Neural-network predictions for known or invented materials (not calculations):

With ML-r2SCAN+U, we obtain for NiReF6 (R-3) a formation energy per atom of -2.35 eV per atom.
Calculations on Y2GaCuO4 (P-6m2) with ML-DFT-r2SCAN yield a bulk elastic modulus of 125 GPa.
Calculations on the (001) surface of BaTa2F12 (P-1) (from the bulk band edges) with ML-DFT-HSE06 yield an IP of 11.69 eV.
Calculations on Ba2Cr2Sb (C2/c) with ML-r2SCAN+rVV10 yield an estimated band-gap energy of 0.00 eV.
Calculations on CsSn2GeI11 (P1) with ML-G0W0 with spin-orbit coupling yield an estimated band-gap energy of 2.51 eV.
With ML-DFT-r2SCAN, we obtain for the (0001) surface of PtBi6N9 (P-31m) a surface energy γ of 0.18 J m⁻².
With ML-r2SCAN+rVV10, we obtain for I41md NbAs(001) on Pnma BaI2(100) (remark: this method failed a lab check) a work of interfacial separation of 1.08 J m⁻².
Calculations on Ca5B2O8 (Pmn21) with ML-DFT-HSE06 yield an estimated band-gap energy of 5.63 eV.